| formula | symmetry | case | method | κ-weighted median phonon relaxation time [ps] |
|---|---|---|---|---|
| LaZnTe<sub>2</sub>O<sub>7</sub> | Ama2, No. 40 | at 300 K | ML-r2SCAN meta-GGA | 9 |